1. Pr2Ti2O7 [No. 227]: ML-r²SCAN mean electron mass 1.4 electron masses
2. TlYSSe [No. 129]: ML-r2SCAN+rVV10 mean electron mass 0.6 electron masses
3. RaSb2O6 [Fddd]: ML-r²SCAN mean electron mass 0.4 electron masses
4. C15H10O6Zn [No. 2]: ML-r2SCAN+rVV10 mean electron mass 6 electron masses